Estimated by a model fitted to DFT

We ran ML-estimated r²SCAN+rVV10 on P6_3/mmc Ru (0001) grown on Pnma LaGaO3 (110) (remark: this method failed a lab check: work of separation) and found that its work of separation (WoS) is 1.4 J m⁻².
When Pm-3m NiAl (110) grown on Pnma Sb2S3 (100) is calculated with ML-estimated r²SCAN+rVV10 (remark: this method failed a lab check: work of separation), the work of separation (WoS) is 0.71 J m⁻².
When P6/mmm YCu5(0001) on P-3m1 MgBe2N2(0001) is calculated with ML-estimated r²SCAN+rVV10 (remark: this method failed a lab check: work of separation), the work of separation (WoS) is 1.69 J m⁻².
We ran ML-estimated r²SCAN+rVV10 on Fdd2 Ba3P4 (010) grown on Fm-3m SrF2 (110) and found that its work of separation (WoS) is 0.65 J m⁻².
We ran ML-estimated r²SCAN+rVV10 on Pm-3m Cu3Au (100) grown on P-3m1 CaMg2Bi2 (10-11) (remark: this method failed a lab check: work of separation) and found that its work of separation (WoS) is 1.45 J m⁻².
When P6/mmm TaB2(10-12) on Pm-3m SrMg(110) is calculated with ML-estimated r²SCAN+rVV10, the work of separation (WoS) is 2.32 J m⁻².
We ran ML-estimated r²SCAN+rVV10 on Pa-3 PdSb2 (100) grown on Pnnm PtGe2 (101) and found that its work of separation (WoS) is 1.71 J m⁻².
We ran ML-estimated r²SCAN+rVV10 on Fm-3m PrH2 (111) grown on R-3m NaTmS2 (0001) (remark: this method failed a lab check: work of separation) and found that its work of separation (WoS) is 0.85 J m⁻².
We ran ML-estimated r²SCAN+rVV10 on P4/nmm Ta2Se(001) on Fm-3m Ni(100) and found that its work of separation (WoS) is 1.93 J m⁻².
We ran ML-estimated r²SCAN+rVV10 on Fm-3m HoTe (100) grown on I4/mmm Th2N2Te (103) (remark: this method failed a lab check: work of separation) and found that its work of separation (WoS) is 1.07 J m⁻².
When R-3 CaPdF6(01-12) on Pnna BiNbO4(100) is calculated with ML-estimated r²SCAN+rVV10, the work of separation (WoS) is 0.77 J m⁻².
When Ni (111)/Mg-terminated aluminium diboride-structured MgB2 (0001) is calculated with ML-estimated r²SCAN+rVV10 (remark: this method has passed no lab check, and failed one on pairs that react), the interfacial cleavage energy is 3.55 J m⁻².
We ran ML-estimated r²SCAN+rVV10 on I4/mmm K2MgH4 (001) grown on R-3m NaHoS2 (10-14) and found that its work of separation (WoS) is 0.65 J m⁻².
We ran ML-estimated r²SCAN+rVV10 on V (110)/CrB-structured YSi (010) (remark: this method has passed no lab check, and failed one on pairs that react) and found that its interfacial cleavage energy is 2.63 J m⁻².
We ran ML-estimated r²SCAN+rVV10 on Nb (110)/ruthenium diboride-structured RuB2 (210) (remark: this method has passed no lab check, and failed one on pairs that react) and found that its interfacial cleavage energy is 4.55 J m⁻².
When P-4m2 InGaAs2 (100) [zincblende (110)] grown on I-42d ZnSnP2 (110) is calculated with ML-estimated r²SCAN+rVV10, the work of separation (WoS) is 1.74 J m⁻².
When Sb (0001)/Co-terminated FeSi-structured CoSi (111) is calculated with ML-estimated r²SCAN+rVV10 (remark: this method has passed no lab check, and failed one on pairs that react), the interfacial cleavage energy is 1.02 J m⁻².
When Fm-3m TaN (100) grown on P2_1/m MoTe2 (001) is calculated with ML-estimated r²SCAN+rVV10, the work of separation (WoS) is 1.29 J m⁻².
When Fd-3m ScNi2 (100) grown on P4_2/nmc Nb4O5 (100) is calculated with ML-estimated r²SCAN+rVV10, the work of separation (WoS) is 4.2 J m⁻².
We ran ML-estimated r²SCAN+rVV10 on Pm-3n W (100) grown on F-43m NdPdBi (100) (remark: this method failed a lab check: work of separation) and found that its work of separation (WoS) is 3.21 J m⁻².
When P41212 SiO2(001) on P31c Ge3N4(10-10) is calculated with ML-estimated r²SCAN+rVV10, the work of separation (WoS) is 1.86 J m⁻².
When Pm-3m KNiF3 (100) grown on C2/m Gd3BiO3 (100) is calculated with ML-estimated r²SCAN+rVV10, the work of separation (WoS) is 0.99 J m⁻².
When Im-3m Cr (110) grown on P-6m2 ZrTe (11-20) is calculated with ML-estimated r²SCAN+rVV10, the work of separation (WoS) is 2.31 J m⁻².
We ran ML-estimated r²SCAN+rVV10 on Cmcm BaPd (010) grown on Fm-3m BaS (100) (remark: this method failed a lab check: work of separation) and found that its work of separation (WoS) is 0.83 J m⁻².